ML-r2SCAN+D3 gives Al–Sb–Te–Se–S glass (10 at.% Al, 6 at.% Sb, 34 at.% Te, 9 at.% Se and 41 at.% S) (remark: a learned potential made the glass) an E_form of -0.2 eV atom⁻¹.

ML-r2SCAN+rVV10 gives amorphous Zn45As7Se48 (remark: a learned potential made the glass) a mass density of 4.9 g/cc.

ML-r2SCAN+rVV10 with HSE06 band edges gives 1L phosphorene contacted by rhodium (111) (remark: this method failed a lab check) an Ec − EF at the interface of 0.5 eV.

ML-r²SCAN predicts that RuIrSi2 [Cm] has a G of 103 GPa.

ML-r²SCAN gives BeZn2SnAsPS2 [Pmm2] (temperature: 300) an isotopically pure average lattice thermal conductivity at 300 K (r2SCAN, BTE) of 18 W/m-K.

an ML model of a learned potential gives Y-Si-O-N glass (cation ratio Y:Si = 57:43, N/(N+O) = 0.22) a mass density of 4.3 g/cc.

ML-r²SCAN gives CaMn on amorphous ZrO2 with 4.5 O/nm² between them (remark: a learned potential made the glass) a work of separation W_sep without relaxation of 3.4 J m-2.

ML-r²SCAN gives amorphous Ge34Sn6Se60 (remark: a learned potential made the glass) a static dielectric constant of 15.

ML-HSE06 + SOC gives a Hg0.4375Cd0.25Mg0.3125Te/cadmium telluride heterostructure, (001) orientation, at the in-plane lattice constant of CdTe (remark: this method failed a lab check) a CBM of CdTe relative to Hg0.4375Cd0.25Mg0.3125Te of 0.3 eV.

ML-r2SCAN with HSE06 band edges predicts that the interface between WIr and InGaAs2 (110) (remark: this method failed a lab check) has an Ec − EF at the interface of -0.2 eV.

ML-r²SCAN gives ScNi2B2 [No. 161] a r2SCAN plasma frequency of 3.4 eV.

ML-r²SCAN predicts that C4H6ClLiO6 [No. 2] has a r2SCAN-calculated ε_inf of 2.4.

ML-PBEsol gives the (101) surface of Ba2AuGeSi2 [No. 69] a work function Φ of 2.8 eV.

ML-r2SCAN+rVV10 gives Al–As–Se glass (32 at.% Al, 28 at.% As and 40 at.% Se) (remark: a learned potential made the glass) an E of 40 GPa.

ML-r²SCAN predicts that HfNb2Cr9 [No. 166] has a Drude plasma frequency of 2.3 eV.

ML-r²SCAN gives In3Ti2O5 [No. 1] a formation energy from the elements of -2.3 eV atom⁻¹.

an ML model of a learned potential gives Sb–Te–Se glass (60 at.% Sb, 16 at.% Te and 24 at.% Se) a mass density of 5.9 g/cc.

ML-r2SCAN+rVV10 gives a two-layer LuAgP2S6 slab (remark: this method failed a lab check) a work of separation of 0.24 J m-2.

ML-r2SCAN+rVV10 with HSE06 band edges gives monolayer MoSi2N4 on Ru(10-11) (remark: this method failed a lab check) an Ec − EF at the interface of 0.1 eV.

ML-r2SCAN+rVV10 gives CdGa2I2Cl2 [No. 12] a hole effective mass mh* of 1.1 m_e.

ML-r2SCAN+U gives Li6CoF8 [No. 225] a hole effective mass mh* of 17 m_e.

ML-r2SCANh predicts that Na2Ga2Se3 [No. 155] has an estimated band gap Eg of 2.5 eV.

ML-DD-RSH-CAM predicts that a B-on-Mg substitution in MgZrN2 [No. 141] (remark: further charges may be stable) has a (0/-) CTL above the VBM of 2.2 eV.

ML-r²SCAN gives Ti2Nb3Rh4CuGe4Si [No. 119] (temperature: 300) an isotopically pure average lattice thermal conductivity at 300 K (r2SCAN, BTE) of 17 W/m-K.

ML-r2SCAN+rVV10 gives Si–As–Se glass (33 at.% Si, 25 at.% As and 42 at.% Se) (remark: a learned potential made the glass) an E_form of -0.2 eV atom⁻¹.

ML-r²SCAN predicts that LiAl2ZnIrO6 [No. 1] has an incompressibility of 188 GPa.

ML-r2SCAN+rVV10 with HSE06 band edges gives a platinum (111)/carbon (111) (diamond structure) stack an Ec − EF at the interface of 3.9 eV.

ML-r²SCAN predicts that the interface between palladium monogermanide and diamond (110) has an interface energy of 4.3 J m-2.

ML-r2SCAN+rVV10 with HSE06 band edges gives the cubic lead telluride (111)/cubic germanium telluride (110) heterojunction, lattice match 2 a VBM of PbTe relative to GeTe of -0.2 eV.

ML-r²SCAN gives Ti in Cu at 800 K a grain boundary segregation free energy of -0.4 eV.

ML-DD-r2SCANH gives Zn2TiO4 [No. 91] an estimated band gap Eg of 4.9 eV.

an ML model of the study of a defect (r2SCAN+rVV10, against HSE06's band edges) gives an interstitial H atom in In6AsP5 [No. 156] (remark: further charges may be stable) a defect formation energy for a midgap Fermi level, minimized over the allowed atomic chemical potentials of 1.6 eV.